Machine-learning estimates, not calculations

With ML-predicted r2SCAN+rVV10, we obtain for a film of Co₂FeAl (100) [Fm3̄m] on MgB₂ (101̄1) [P6/mmm] a work per unit area to separate the interface into two free surfaces of 4.2 J m⁻².

Calculations on a film of Nb₅Se₄ (110) [I4/m] on Ca₄Bi₂O (001) [I4/mmm] with ML-predicted r2SCAN+rVV10 (remark: this method failed a lab check: work of separation) yield a work per unit area to separate the interface into two free surfaces of 0.61 J m⁻².